Estimated by a model fitted to DFT

ZnO (P63mc), Nb migration by the vacancy mechanism, wurtzite, on Zn's site, paired with a vacancy of Zn, charge -2
functional: ML-r²SCAN
migration barrier: 1.42 eV